V2O3(TeO4)2 (C2/c)
functional: ML-DFT-r2SCAN
mean electron mass: 2.0 electron masses

copper cadmium tin sulfide (I-42m), tin-site bismuth (BiSn), growth conditions giving the lowest defect formation energy
functional: ML-r²SCAN with HSE06 band edges
remark: further charges may be stable
formation energy with Fermi level in mid gap: 1.2 eV

K₂Sc₂NpSe₆ (C2/m)
functional: ML-r²SCAN+rVV10
hole mass: 4 m_e

FeNi4Cd (F-43m), (110) surface
functional: ML-RPBE
adsorption energy of H by RPBE: -0.5 eV

In₀.₃₁₂₅Ga₀.₆₈₇₅As₀.₁₈₇₅Sb₀.₈₁₂₅/Zn₀.₅₆₂₅Cd₀.₄₃₇₅S₀.₆₂₅Se₀.₃₇₅ interface on a (110) Ge substrate
functional: ML-HSE06 with spin–orbit coupling
remark: this method failed a lab check
hole barrier from the first layer into the second: 2.3 eV

crystalline W₃ScN₄/a-ZrO₂, with 4.5 interfacial O atoms per nm²
functional: ML-DFT-r2SCAN
remark: a learned potential made the glass; this method failed a lab check
effective work function: 4.4 eV

Er₂BeC₂ (I4/mmm)
functional: ML-DFT-r2SCAN
bulk modulus: 120 GPa

CaTi₈O₆ (P2/m)
functional: ML-DFT-HSE06
predicted band gap: 0.0 eV

BiOI monolayer on a Ta(110) electrode
functional: ML-r²SCAN+rVV10 with HSE06 band edges
remark: this method failed a lab check
electron barrier: -0.6 eV

Ca₃PbO₅ (P6₃mc)
functional: ML-DFT-r2SCAN
bulk modulus: 94 GPa

monolayer Bi2Te3 on Pd(110)
functional: ML-r²SCAN+rVV10
unrelaxed work of separation: 2.6 J/m²

β-Ga₁.₇₅Al₀.₂₅O₃/β-Al₁.₂₅In₀.₂₅Ga₀.₅O₃ interface on a (010) β-In₀.₂₅Ga₁.₇₅O₃ substrate
functional: an ML model of a dielectric-dependent hybrid with spin–orbit coupling
remark: this method failed a lab check
electron barrier from the first layer into the second: 0.5 eV